Estimated by a model fitted to DFT

P4/mmm TiAl(001) on I4/mmm Sr3Ti2O7(001)
functional: surrogate r2SCAN+rVV10
remark: this method failed a lab check: work of separation
work of separation: 1.88 J/m^2

monoclinic TaAs2(20-1)/monoclinic CaAl4O7(100) interface
functional: surrogate r2SCAN+rVV10
remark: this method failed a lab check: work of separation
work of separation: 0.67 J/m^2

P-3m1 Hf2N2S(01-11) on I41/a BaWO4(101)
functional: surrogate r2SCAN+rVV10
work of separation: 0.77 J/m^2

Sn(100)/TiAl-terminated antiperovskite-structured Ti3AlC(111)
functional: surrogate r2SCAN+rVV10
remark: this method has passed no lab check, and failed one on pairs that react
work of separation: 2.71 J/m^2